1. Mo$_{2}$Se$_{5}$ (R$\bar{3}$m), Se_Mo + Mo_Se antisite pair, charge: 0: ML-r²SCAN total energy change on exchanging the positions of two nearby atoms 4.89 eV
2. InFe7Sb8 (F-43m), Fe and In on each other's sites, charge: 0: ML-r2SCAN+rVV10 total energy change on exchanging the positions of two nearby atoms 0.49 eV
3. LaPO$_{4}$ (P2$_{1}$3), La_P + P_La antisite pair, charge: 0: ML-r²SCAN total energy change on exchanging the positions of two nearby atoms 6.40 eV
4. Ni$_{3}$MnHSe$_{3}$O$_{12}$ (C2/m), Ni_Se + Se_Ni antisite pair, charge: 0: ML-r2SCAN+U total energy change on exchanging the positions of two nearby atoms 2.70 eV